| Compound | Method | Remark | Hole barrier from the film into the substrate [eV] |
|---|---|---|---|
| RbLaSe<sub>2</sub>(0001) (R-3m)/XeF<sub>3</sub>(10-1) (P2<sub>1</sub>/c) heterojunction | ML-r²SCAN+rVV10 with HSE06 band edges | - | 3.0 |
| SnSe(100) (Pnma)/PbS(111) (Fm-3m) heterojunction | ML-r²SCAN+rVV10 with HSE06 band edges | - | -0.6 |
| SrZn<sub>2</sub>As<sub>2</sub>(0001) (P-3m1)/BaMg<sub>2</sub>Bi<sub>2</sub>(10-11) (P-3m1) heterojunction | ML-r²SCAN+rVV10 with HSE06 band edges | - | -0.5 |
| Bi<sub>2</sub>MoO<sub>6</sub>(110) (Pca2<sub>1</sub>)/Sm<sub>2</sub>O<sub>2</sub>S(0001) (P-3m1) heterojunction | ML-r²SCAN+rVV10 with HSE06 band edges | 4f levels left out | -1.0 |
| Pm-3m SrTiO3(100) on F-43m GaP(110) | ML-r²SCAN+rVV10 with HSE06 band edges | - | -2.1 |
| PbTe(110) (Fm-3m)/BeSiN<sub>2</sub>(010) (Pna2<sub>1</sub>) heterojunction | ML-r²SCAN+rVV10 with HSE06 band edges | - | 2.2 |
| R-3 TiNb3O6(10-11) on F-43m InP(110) | ML-r²SCAN+rVV10 with HSE06 band edges | - | 0.1 |
| InSe(0001) (P6<sub>3</sub>/mmc)/YCuO<sub>2</sub>(11-20) (P6<sub>3</sub>/mmc) heterojunction | ML-r²SCAN+rVV10 with HSE06 band edges | - | -0.5 |